Calculated results with some random noise added

{"compound": "monoclinic ZrO2", "space_group": "P21/c", "system": "Ti on Zr's site next to interstitial F", "method": "approximate HSE", "remark": "Ti_Zr–F_i can rearrange into a lower defect", "transition level below conduction band (-1/-2) [eV]": 1.39}
{"compound": "wurtzite ZnO", "space_group": "P63mc", "system": "Na on Zn's site next to Na on Zn's site", "method": "approximate HSE", "transition level below conduction band (-1/-2) [eV]": 1.22}
{"compound": "quartz (SiO₂)", "space_group": "P3₂21, No. 154", "system": "vacancy–arsenic complex (V_O–As_Si)", "method": "approximate HSE", "remark": "the host may rearrange around As_Si–v_O(+1)", "transition level below conduction band (+1/0) [eV]": 2.96}